Predictions of a model fitted to DFT for possibly hypothetical materials

[ML-r2SCAN meta-GGA] Sr8Hf7Ge7S38 (R-3, rhombohedral): estimated band gap = 1.50 eV
[ML-r2SCAN meta-GGA] intermetallic La2CoNi (Amm2, orthorhombic): estimated band gap = 0.00 eV
[ML-HSE06 with spin–orbit coupling] In0.1875Al0.125Ga0.6875As/GaAs0.5625Sb0.4375 on In0.232Ga0.768As(001) (remark: this method failed a lab check): electron barrier from the first layer into the second = 0.21 eV
[ML-HSE06 with spin–orbit coupling] Hg0.0625Zn0.9375S0.8125Te0.1875/Si0.375Ge0.625 on Ge(110) (remark: this method failed a lab check): hole barrier from the first layer into the second = -1.17 eV